Machine-learning estimates, not calculations

surrogate r2SCAN+rVV10 run on film of hexagonal titanium(0001) on orthorhombic perovskite sodium magnesium fluoride (001) (remark: this method failed a lab check: work of separation) finished: work of separation = 1.12 J/m²
surrogate r2SCAN+rVV10 run on film of cubic potassium zinc fluoride (100) on cubic lead telluride (100) finished: work of separation = 0.52 J/m²
surrogate r2SCAN+rVV10 run on film of monoclinic Hf2Te(001) on hexagonal YGa2(0001) finished: work of separation = 1.6 J/m²
surrogate r2SCAN+rVV10 run on film of monoclinic Nb6C5(11-1) on fcc platinum(100) finished: work of separation = 4.72 J/m²
surrogate r2SCAN+rVV10 run on film of cubic NiMnSb(100) on rhombohedral RbPrSe2(10-11) (remark: this method failed a lab check: work of separation) finished: work of separation = 0.86 J/m²
surrogate r2SCAN+rVV10 run on film of L12 VIr3(111) on hexagonal niobium gallium carbide (0001) finished: work of separation = 5.86 J/m²
surrogate r2SCAN+rVV10 run on I41/a ZrGeO4(001) on P4/nmm BaHI(001) finished: work of separation = 0.32 J/m²
surrogate r2SCAN+rVV10 run on Sn(100) on Sn-ended CaSnO3(010) (orthorhombic perovskite structure) (remark: this method failed a lab check: a work of adhesion's change between two substrates) finished: work of separation = 1.15 J/m²
surrogate r2SCAN+rVV10 run on Pm-3m MgPd(111) on P63mc Ru7B3(0001) finished: work of separation = 3.5 J/m²
surrogate r2SCAN+rVV10 run on film of titanium disilicide (010) [Cmcm] on tetragonal molybdenum dioxide (001) finished: work of separation = 3.46 J/m²
surrogate r2SCAN+rVV10 run on Pm-3m YPd3(100) on I-42m Cu2HgGeS4(001) (remark: this method failed a lab check: work of separation) finished: work of separation = 2.44 J/m²
surrogate r2SCAN+rVV10 run on P6222 NbSi2(0001) on P63/mcm Zr5Al3C(0001) finished: work of separation = 3.61 J/m²
surrogate r2SCAN+rVV10 run on film of hexagonal Nb3Se4(10-10) on orthorhombic Zr2Se(110) finished: work of separation = 2 J/m²
surrogate r2SCAN+rVV10 run on molybdenum(110) coating on diamond-structured carbon(111) (remark: this method failed its lab check) finished: work of separation = 3.03 J/m²
surrogate r2SCAN+rVV10 run on film of tetragonal AlInAs2(100) [zincblende (110)] on anti-bixbyite magnesium phosphide (110) finished: work of separation = 1.82 J/m²
surrogate r2SCAN+rVV10 run on C2/m Nb6C5(110) on P63/mmc Tl(10-11) finished: work of separation = 1.74 J/m²
surrogate r2SCAN+rVV10 run on film of cubic ScPd3(100) on cubic cadmium telluride (100) (remark: this method failed a lab check: work of separation) finished: work of separation = 1.9 J/m²
surrogate r2SCAN+rVV10 run on film of trirutile magnesium bismuthate (110) on tetragonal tin dioxide (110) finished: work of separation = 2.77 J/m²
surrogate r2SCAN+rVV10 run on film of monoclinic Ti8Se3(001) on cubic zinc selenide (110) (remark: this method failed a lab check: work of separation) finished: work of separation = 1.56 J/m²
surrogate r2SCAN+rVV10 run on Amm2 KNbO3(010) on Fm-3m Mg2Sn(110) finished: work of separation = 1.44 J/m²
surrogate r2SCAN+rVV10 run on film of α2-Ti3Al(0001) on trigonal dititanium oxide (0001) finished: work of separation = 4.62 J/m²
surrogate r2SCAN+rVV10 run on film of tetragonal niobium phosphide (103) on bcc niobium(111) finished: work of separation = 3.72 J/m²
surrogate r2SCAN+rVV10 run on film of tetragonal Pd4Se(001) on L12 NbIr3(110) finished: work of separation = 4.85 J/m²
surrogate r2SCAN+rVV10 run on film of orthorhombic nickel germanide (001) on hexagonal hafnium(10-10) finished: work of separation = 3.77 J/m²